Estimates from a network trained on simulations

| compound | space group | functional | resistivity at 300 K [μΩ cm] |
|---|---|---|---|
| WC5 | P6322 | ML-PBEsol+SOC | 17.1 |
| Zr2Ag | I4/mmm, no. 139 | ML-r2SCAN | 25.8 |
| V7Ir | I4/mmm | ML-r2SCAN | 13.2 |
| La48In7Si16Pt | Cm, no. 8 | ML-r2SCAN | 307 |